# Surrogate-model predictions

Crystal  Method  Remark  Conduction band discontinuity (barrier for electrons) [eV]
amorphous Al2Hf2O7 on 3C-SiC  ML-r2SCAN with hybrid band edges  a learned potential made the glass; this method failed a lab check  2.53
amorphous Y0.9Sc0.1O1.29N0.14 on 4H-SiC  ML-r2SCAN with hybrid band edges  a learned potential made the glass; this method failed a lab check  -0.03
amorphous P2Zr2O7 on monolayer WSe2  ML-r2SCAN with hybrid band edges  a learned potential made the glass; this method failed a lab check  1.36
a-Lu₀.₇Si₀.₃O₁.₆₅/monolayer tungsten disulfide  ML-r2SCAN with hybrid band edges  a learned potential made the glass; this method failed a lab check  2.65
a-Sc₀.₇Zr₀.₃O₁.₆₅/gallium arsenide  ML-r2SCAN with hybrid band edges  a learned potential made the glass; this method failed a lab check  1.85
a-Y₀.₆Ga₀.₄O₁.₅/gallium nitride  ML-r2SCAN with hybrid band edges  a learned potential made the glass; this method failed a lab check  1.08
a-Hf₀.₉In₀.₁O₁.₉₅/InAlAs₂  ML-r2SCAN with hybrid band edges  a learned potential made the glass; this method failed a lab check  1.44
a-Sn₀.₆La₀.₄O₁.₈/3C-SiC  ML-r2SCAN with hybrid band edges  a learned potential made the glass; this method failed a lab check  0.28